ML estimates for real and hypothetical materials (not calculations):

With an ML model of a dielectric-dependent hybrid + SOC, we obtain for the interface of β-In0.5Al1.5O3 with β-Ga1.25Al0.75O3 grown on β-Al0.25Ga1.75O3(001) (remark: this method failed a lab check) a hole barrier from the first layer into the second of -0.17 eV.